# Learned estimates of DFT results for real and hypothetical materials (not first-principles results)

Nb2SiO7 (P-3) / ML-DFT-r2SCAN / ω_max 1071 cm-1